{"formula": "LaAlGe3", "sg": "Fmm2", "xc": "ML-r²SCAN", "shear modulus [GPa]": 31.6}
{"formula": "monoclinic Cl6KNaTi", "sg": "P2_1, monoclinic", "xc": "ML-r2SCAN+U+rVV10", "shear modulus [GPa]": 7.9}